A machine-learned model estimated all of the following values to approximate the stated functional; they are not calculations or measurements. Some random noise has been added.

Entry for the C-on-Ge substitution as a nearest neighbour of a substitutional Bi atom in Ge: estimated HSE06 pair binding strength (energy by which the neutral pair lies below its separate neutral constituents) = 0.2 eV.
The predicted neutral-pair binding energy for the P-on-W substitution as a nearest neighbour of an interstitial B atom in bulk 2H-WS2, using estimated HSE06, is 4.3 eV.
Here the relaxed work of adhesion for Cr(110) in contact with TiB(101) (FeB structure) across an interface containing C at a coverage of 0.42 ML (remark: not checked against measurements) is given by estimated r2SCAN as 4.3 J/m².
Estimated HSE06 puts the binding energy (cost of moving the two defects far apart, all species neutral) for a single Bi atom replacing Ge and Br occupying one Ge site side by side in germanium at 1.4 eV.
The estimated HSE06 functional places the defect-defect binding energy for one H atom in place of a host Ge atom and a substitutional Pd atom on neighbouring sites in germanium (remark: all defects neutral) at 1.5 eV.
Within estimated HSE06, the neutral-pair binding energy for a pair of adjacent defects in silicon comprising substitutional Bi and interstitial Pd comes to 0.1 eV.
